These calculated values have been blurred a little, so none is exact

Calculations on Zn_i, q = +2 in WS2 (bulk 2H) with approximate HSE06 yield a migration enthalpy (within the (0 0 1) plane) of 0.89 eV.

Calculations on Ru_W–V_W pair in W (space group Im-3m) (bcc) with approximate r2SCAN yield an energy barrier for diffusion (excluding formation) (in all three dimensions) of 1.94 eV.

Calculations on the Ti-on-Ga substitution paired with the Ga monovacancy at nearest-neighbour distance in β-Ga2O3 (space group C2/m) with approximate HSE06 (remark: v_Ga(+2) can rearrange into a lower defect; the host may rearrange around v_Ga(+2); v_Ga can rearrange into a lower defect) yield a binding energy when E_F lies at the host's own trapped hole's level of -1.29 eV.

With approximate HSE06, we obtain for one Al atom in place of a host Zn atom adjacent to Sn substituting for In in crystalline InGaZnO4, with Ga and Zn ordered in rows a binding energy with pair and constituents neutral of -0.12 eV.